A fitted model's guesses for known or invented materials (not first-principles results)

amorphous Ta91Nb9 oxide / ML-r2SCAN+rVV10 (remark: a learned potential made the glass) / modulus of elasticity: 90 GPa
HgGaAlSiAs4 in I-4, (110) surface / ML-r²SCAN / γ_surf: 0.64 J/m^2